Surrogate-model predictions

Compound; Case; Method; Migration barrier [eV]
CdTe; V(Cd)-mediated W(Cd) diffusion, singly negative; ML-r²SCAN; 1.66